the magnesium aluminate (110) (Fd-3m)/selenium(10-10) (P3<sub>1</sub>21) heterointerface was studied in ML-r2SCAN+rVV10 with HSE06 band edges, where its valence-band offset (MgAl<sub>2</sub>O<sub>4</sub> minus Se) equals -2.38 eV.

Within ML-r²SCAN, MgSr<sub>3</sub>Tl (No. 63) is found to have a ΔE<sub>f</sub> of -0.24 eV/atom.

Na and Zn on each other's sites in NaZn3GaSe5 (P212121) (charge: 0) was studied in ML-r2SCAN+rVV10, where its E<sub>f</sub> (close antisite pair) equals 0.90 eV.

PbAlF<sub>5</sub> (No. 87) was studied in ML-r²SCAN, where its electronic contribution to the dielectric constant equals 2.61.